| Formula | Symmetry | Theory | Result |
|---|---|---|---|
| hexagonal ZnMnMo3O8 | P63mc, No. 186 | ML-r2SCAN+U | zero-point energy 70.7 meV per atom |
| film of Na3As(10-10) (P63/mmc) on LiCl(100) (Fm-3m) | - | ML-r2SCAN+rVV10 | interfacial dipole -0.41 eV |
| cubic Rb2TlInF6 | Fm-3m, No. 225 | ML-DFT-r2SCAN | energy separation between the two lowest conduction bands 1.71 eV |
| Tl3BiCl6 | P21/c | ML-r2SCAN+rVV10 | estimated SOC-corrected band gap 2.46 eV |